Machine-learning estimates, not calculations

When the P–H complex (P<sub>La</sub>–H<sub>i</sub>) in hexagonal lanthanum sesquioxide is calculated with surrogate HSE06 hybrid DFT, the binding energy of the complex (E<sub>F</sub> = E<sub>v</sub> + E<sub>g</sub>/2, positive = bound) is 0.58 eV.